Estimates, from a fitted model

For each compound: ML-estimated lattice thermal conductivity [W/(m K)]; ML-estimated temperature of fusion [K]; ML-estimated Young modulus [GPa]; ML-estimated thermal conductivity [W/(m K)]; ML-estimated Debye temperature [K]
BCs3Li9Nd3Sb8: 1.17 1215 47.1 1.24 210
AlLaP3Rb3: 0.91 1239 30.9 1.05 190
PbTe0.98Sr0.02: 1.90 1200 60 1.96 170
RbV2Cu3Se5 [Cmcm]: 1.37 1238 49.2 1.06 200
Al9Ho26Ru8: 2.28 1284 88 1.11 230
Dy0.9Ir0.2Os3.8Sb12: 1.53 1496 141 2.26 260
AgInMgS3 [F-43m]: 1.63 1279 46.3 1.10 230
DyRbTe2: 1.75 1580 44.7 1.54 180
Yb0.94Fe4Sb11.9493P0.1207: 1.23 1139 129 1.48 290
Pt0.99Rh0.01As2: 19.0 1613 234 14.8 370
Ge0.15RuSb2Te0.85 [Im-3]: 1.34 1192 112 2.11 250
Sb6Sn2Sr5: 0.95 1300 54 0.94 210
AlSb2Os: 4.36 1510 142 13.4 280
ZrCr0.9Ir0.1Sb [F-43m]: 3.99 1804 161 3.20 320
C3O5: 3.38 268 12.9 4.74 230
Cu4ErMg [F-43m]: 3.29 1181 113 40.9 290